Estimates, from a fitted model

Among its properties, Cs3Rb9La4Cl24 has an ML-estimated fusion temperature of 1035 K. PrOF? ML-estimated melting temperature T_m is 2300 K. Worth remembering: CrO (chromous oxide) has an ML-estimated temperature of fusion of 2000 K.